Neural-network predictions for materials that may not exist (not first-principles results).

## Fm-3m Al(111) on R-3c NdAlO3(01-12)
ML-r2SCAN+rVV10 with HSE06 band edges results
remark: this method failed a lab check; 4f levels left out
electron barrier: 2.06 eV

## fcc Ag(111) on orthorhombic CaCl2(110), coincidence cell 4
ML-r2SCAN+rVV10 with HSE06 band edges results
remark: this method failed a lab check
electron barrier: 2.71 eV

## orthorhombic Ir2Si(100) on tetragonal InGaAs2(001) [zincblende (100)]
ML-r2SCAN+rVV10 with HSE06 band edges results
remark: this method failed a lab check
electron barrier: 0.16 eV

## L21 Co2FeAl(100) on cubic GaSb(100)
ML-r2SCAN+rVV10 with HSE06 band edges results
remark: this method failed a lab check
electron barrier: 0.56 eV

## orthorhombic Mo2C(101) on cubic ZnS(110)
ML-r2SCAN+rVV10 with HSE06 band edges results
remark: this method failed a lab check
electron barrier: 1.31 eV

## hexagonal NbN(10-10) on TiO2(110) (P42/mnm)
ML-r2SCAN+rVV10 with HSE06 band edges results
remark: this method failed a lab check
electron barrier: 0.85 eV

## trigonal Sc2C(0001) on cubic Ge(111), coincidence cell 3
ML-r2SCAN+rVV10 with HSE06 band edges results
remark: this method failed a lab check
electron barrier: 0.52 eV

## body-centered tetragonal In(110) on cubic Li2Se(111)
ML-r2SCAN+rVV10 with HSE06 band edges results
remark: this method failed a lab check
electron barrier: 1.95 eV

## cubic CoSi2(110) on cubic SrO(100)
ML-r2SCAN+rVV10 with HSE06 band edges results
remark: this method failed a lab check
electron barrier: 2.51 eV

## P63/mmc PdTe(10-10) on P63/mmc AgCoO2(0001)
ML-r2SCAN+rVV10 with HSE06 band edges results
remark: this method failed a lab check
electron barrier: 1.57 eV

## pyrite CoS2(100) on cubic NbRuSb(110)
ML-r2SCAN+rVV10 with HSE06 band edges results
remark: this method failed a lab check
electron barrier: 0.52 eV

## orthorhombic ScGe(010) on tetragonal ZnSnP2(110)
ML-r2SCAN+rVV10 with HSE06 band edges results
remark: this method failed a lab check
electron barrier: 0.97 eV